Machine-learning estimates, not calculations

ML-estimated DFT-HSE06 predicts that the complex formed by substitutional Y on the Al site and substitutional Zr on the Al site in α-alumina has a binding energy (positive if they attract) (Fermi level at the valence band's top) of -0.09 eV. surrogate DFT-HSE06 gives Sc on B's site next to Y on B's site in h-BN [P63/mmc] a binding energy (positive if they attract) (Fermi level at the conduction band's bottom) of 0.72 eV.